Compound & Space group & Case & Theory & Remark & Result \\
\hline
Te-doped Cu at 750 K & - & - & ML-r²SCAN & - & grain boundary segregation free energy -0.92 eV \\
Al2Ge2O7(100)/SiO2(101) (P41212) stack & - & - & ML-r2SCAN+rVV10 with HSE06 band edges & - & VBM of Al2Ge2O7 relative to SiO2 0.54 eV \\
YNbN2 & P63/mmc & - & ML-r²SCAN & - & predicted band gap 0.08 eV \\
β-Al0.75In0.5Ga0.75O3–β-(InxGa1−x)2O3 (x = 0.125) heterointerface, coherently strained to (001)-oriented β-Al1.25In0.25Ga0.5O3 & - & - & an ML model of a dielectric-dependent hybrid with spin–orbit coupling & this method failed a lab check & VBM of β-Al0.75In0.5Ga0.75O3 relative to β-In0.25Ga1.75O3 0.11 eV \\
1L-BiOI/1T-TaSe2 interface & - & - & ML-r2SCAN+rVV10 & - & work per unit area to rigidly separate the interface 0.24 J/m^2 \\
KZnGa2P3 & Ama2 & - & ML-evGW0 & - & predicted band gap 1.58 eV \\
Ba3In2O6(001) deposited on MoGe2(001) & - & - & ML-r2SCAN+rVV10 & this method failed a lab check & work of separation W_sep 1.56 J/m^2 \\
AlP(111)A/YNiSb(110) stack & - & - & ML-r2SCAN+rVV10 with HSE06 band edges & - & VBM of AlP relative to YNiSb -1.33 eV \\
Al6CuSbClO12 & P-1 & Sb on Cu's site & ML-r2SCAN with HSE06 band edges & further charges may be stable & trap level Et − Ev (1+/0) 2.84 eV \\
monoclinic Rb1 S10 Te2 Tl6 V1 & P21/c & - & ML-HSE & - & ε∞ 7.56 \\
TaMoN on GaSb(100) & - & - & ML-r²SCAN & - & interface energy E_int 0.56 J/m^2 \\
a-Si–Ta–La–O (19.4 at.% Si, 7.9 at.% Ta, 5.6 at.% La and 67.1 at.% O) & - & - & ML-r²SCAN & a learned potential made the glass & energy of formation (E_form) -3.07 eV/atom \\